Estimates from a network trained on simulations for known or invented materials (not first-principles results):

We ran ML-r2SCAN meta-GGA on Be4(CN2)N2 [Pnma] and found that its electron density of states mass is 1.02 m_e. When amorphous Al96H4 at 3.152 g/cm³ is calculated with ML-r2SCAN+rVV10 (remark: a learned potential made the glass), the mean bond length is 2.323 Å. We ran ML-r2SCAN+rVV10 and HSE06 on Ag2TcBr6 [R-3, #148] and found that its highest polar longitudinal frequency is 249 cm-1. When Sc2Rh4Sn3Sb [P-4m2, #115] is calculated with ML-r2SCAN meta-GGA, the elastic constant (C33) is 176 GPa. When LiY6W3Se9ClO38 [P2_1/c, #14] is calculated with ML-r2SCAN meta-GGA, the hole Frohlich coupling is 9.1. When CaYCo [P4/mmm, #123] is calculated with ML-r2SCAN meta-GGA, the absorption of a small sphere in water (700 to 1350 nm) is 6.33 μm²/μm³. We ran ML-r2SCAN meta-GGA on Y2Ir3Al4 [Fmmm, #69] and found that its spin polarisation at Fermi level is 9 %. We ran ML-HSE06 hybrid DFT on MgBe4O5 [P3m1] and found that its reflectance below the gap is 0.0659. We ran ML-HSE06 hybrid DFT on Pt3(AsO4)2 [P2_1/c, #14] and found that its estimated least direct gap is 2.13 eV. We ran ML-r2SCAN+rVV10 on R-3 CaSnO3(01-12) on P2/c InTaO4(010) and found that its shortest distance across is 2.12 Å. When Hf3Mg2NiGe3O15 [I4/m, #87] is calculated with ML-r2SCAN with spin–orbit coupling, the r2SCAN gap with the coupling is 3.40 eV. We ran ML-r2SCAN+rVV10 with HSE06 band edges on a film of I4/mmm CsAuCl3 (112) on Pm-3m barium stannate (100), coincidence cell 2 and found that its conduction offset (film less substrate) is -1.03 eV.